At the ML-r2SCAN+rVV10 level, Ge7As10Se72S11 glass (at.%) (remark: a learned potential made the glass) shows a density of 4.01 g/cm³.
According to ML-r2SCAN+rVV10, Si0.59La0.28Al0.13O1.42N0.25 glass (remark: a learned potential made the glass) has a density of 3.89 g/cm³.
At the ML-r2SCAN+rVV10 level, amorphous Zn37Sn34Se29 oxide (remark: a learned potential made the glass) shows a density of 5.55 g/cm³.
At the ML-r2SCAN level, amorphous Co75Hf19La6 (remark: a learned potential made the glass) shows a density of 10.19 g/cm³.
According to ML-r2SCAN+rVV10, Ge38As36Te26 glass (at.%) (remark: a learned potential made the glass) has a density of 5.25 g/cm³.
At the ML-r2SCAN+rVV10 level, HfO2–TiO2–Nb2O5 glass (61.1 mol% HfO2, 35.2 mol% TiO2, 3.6 mol% Nb2O5) (remark: a learned potential made the glass) shows a density of 7.36 g/cm³.
According to ML-r2SCAN+rVV10, amorphous In45Ge37Cu18 oxide (remark: a learned potential made the glass) has a density of 5.78 g/cm³.
According to ML-r2SCAN+rVV10, amorphous Hf65Si25Ta10 oxide (remark: a learned potential made the glass) has a density of 7.40 g/cm³.
At the ML-r2SCAN+rVV10 level, SnO2–In2O3–Al2O3–Ga2O3 glass (52.9 mol% SnO2, 19.9 mol% In2O3, 18.4 mol% Al2O3, 8.8 mol% Ga2O3) (remark: a learned potential made the glass) shows a density of 5.86 g/cm³.
At the ML-r2SCAN+rVV10 level, amorphous Y45Hf30Ba25 oxide (remark: a learned potential made the glass) shows a density of 6.32 g/cm³.
At the ML-r2SCAN+rVV10 level, PbO–In2O3–SnO2–Ga2O3 glass (60.5 mol% PbO, 19.1 mol% In2O3, 16 mol% SnO2, 4.3 mol% Ga2O3) (remark: a learned potential made the glass) shows a density of 7.45 g/cm³.
At the ML-r2SCAN+rVV10 level, amorphous Sb41Sn2Se57 (remark: a learned potential made the glass) shows a density of 5.27 g/cm³.
According to ML-r2SCAN+rVV10, Ti28As22Sb32S18 glass (at.%) (remark: a learned potential made the glass) has a density of 5.16 g/cm³.
At the ML-r2SCAN+rVV10 level, ZrO2–Ta2O5 glass (67.5 mol% ZrO2, 32.5 mol% Ta2O5) (remark: a learned potential made the glass) shows a density of 6.78 g/cm³.
According to ML-r2SCAN+rVV10, amorphous Ge6Te52Si42 (remark: a learned potential made the glass) has a density of 4.21 g/cm³.
According to ML-r2SCAN+rVV10, SiO2–Al2O3–WO3 glass (43.4 mol% SiO2, 20.5 mol% Al2O3, 36.1 mol% WO3) (remark: a learned potential made the glass) has a density of 3.71 g/cm³.
According to ML-r2SCAN+rVV10, amorphous Al56Nb27Hf13Mo4 oxide (remark: a learned potential made the glass) has a density of 4.75 g/cm³.
At the ML-r2SCAN+rVV10 level, B2O3–WO3 glass (37.9 mol% B2O3, 62.1 mol% WO3) (remark: a learned potential made the glass) shows a density of 4.08 g/cm³.
According to ML-r2SCAN, amorphous Zr71Co13Ni8Nb8 (remark: a learned potential made the glass) has a density of 7.03 g/cm³.
At the ML-r2SCAN+rVV10 level, AlO1.15N0.24 glass (remark: a learned potential made the glass) shows a density of 3.14 g/cm³.
At the ML-r2SCAN+rVV10 level, amorphous Al58Ge30Zn12 oxide (remark: a learned potential made the glass) shows a density of 3.90 g/cm³.
According to ML-r2SCAN+rVV10, amorphous Zr37La25Al24Co14 oxide (remark: a learned potential made the glass) has a density of 5.27 g/cm³.
At the ML-r2SCAN+rVV10 level, Al2O3–ZrO2–P2O5 glass (42.7 mol% Al2O3, 38.7 mol% ZrO2, 18.5 mol% P2O5) (remark: a learned potential made the glass) shows a density of 3.53 g/cm³.
According to ML-r2SCAN+rVV10, Si0.69B0.26Hf0.05O1.41N0.31 glass (remark: a learned potential made the glass) has a density of 2.58 g/cm³.